Machine-learning estimates, not calculations

compound	functional	remark	separation work [J/m^2]
I4/mcm Mo5Si3(100) on P2/c MgWO4(010)	estimated r2SCAN+rVV10	this method failed a lab check: work of separation	1.11
fcc Au(110)/orthorhombic Nb<sub>2</sub>C(100) interface	estimated r2SCAN+rVV10	-	3.63
P21/m HfSe3(10-1) on Pnma Sr2Sn(100)	estimated r2SCAN+rVV10	-	1.51
trigonal Co<sub>2</sub>AlSi<sub>2</sub>(01-11)/orthorhombic SrHfO<sub>3</sub>(010) interface	estimated r2SCAN+rVV10	this method failed a lab check: work of separation	1.46